Within ML-HSE06, Rb2PaO2Br4 (C2/m) is found to have a high-frequency dielectric constant ε∞ of 2.85. LaGaMoO6 (Pna21) was studied in ML-HSE06, where its high-frequency dielectric constant ε∞ equals 4.72. AuTh2Ca2C4O13 (Pc, #7) was studied in ML-HSE06, where its high-frequency dielectric constant ε∞ equals 3.31. GdInO3 (Pnma) was studied in ML-r2SCAN and HSE06, where its high-frequency dielectric constant ε∞ equals 4.18. Within ML-HSE06, Zn4B6O12Se (I-43m) is found to have a high-frequency dielectric constant ε∞ of 3.24. Ga2Li3SbPo2Br2 (P2_1/c, #14) was studied in ML-r²SCAN, where its r2SCAN-calculated ε_inf equals 7.06. Within ML-HSE06, Y2LiF7 (R-3m) is found to have a high-frequency dielectric constant ε∞ of 2.15. Within ML-HSE06, Mn2Ra3O8 (R-3m, #166) is found to have a high-frequency dielectric constant ε∞ of 3.75. Ca4PtO6 (R-3c) was studied in ML-r²SCAN, where its high-frequency dielectric constant ε∞ equals 4.35. Within ML-r²SCAN, ScLuRb2S4 (P-3m1, #164) is found to have a r2SCAN-calculated ε_inf of 4.83. NpCu2K2Se4 (C2/m, #12) was studied in ML-r²SCAN, where its r2SCAN-calculated ε_inf equals 6.99. WSi2N4 (R3m, #160) was studied in ML-r²SCAN, where its r2SCAN-calculated ε_inf equals 6.26. CsZn2AlTe4 (C2221) was studied in ML-r²SCAN, where its r2SCAN-calculated ε_inf equals 6.30. RbCsGeP2 (Pm, #6) was studied in ML-HSEsol, where its high-frequency dielectric constant ε∞ equals 4.97. Within ML-HSE06, VAsRh2O8 (Fdd2, #43) is found to have a high-frequency dielectric constant ε∞ of 7.59. GaInMgTeS3 (P1, #1) was studied in ML-r2SCAN and r2SCAN+rVV10, where its high-frequency dielectric constant ε∞ equals 5.62. Within ML-r2SCANh, RbNa3TiPS9 (P-1) is found to have a high-frequency dielectric constant ε∞ of 4.01. NiSO3 (Pnma, #62) was studied in ML-HSE06, where its high-frequency dielectric constant ε∞ equals 3.69. Fe2CaF10 (Pc, #7) was studied in ML-HSE06, where its high-frequency dielectric constant ε∞ equals 2.43. KYO2 (R-3m, #166) was studied in ML-r2SCANh, where its high-frequency dielectric constant ε∞ equals 3.23. Within ML-r²SCAN, C10H10CoN4O4 (P2_1/c, #14) is found to have a r2SCAN-calculated ε_inf of 3.10. Within ML-r²SCAN, Ga2Zn2O5 (Pbca, #61) is found to have a r2SCAN-calculated ε_inf of 3.83. Within ML-r²SCAN, BiCuTe2 (Pnma) is found to have a high-frequency dielectric constant ε∞ of 20.3. SrMgSi (Pnma) was studied in ML-r²SCAN, where its high-frequency dielectric constant ε∞ equals 16.7.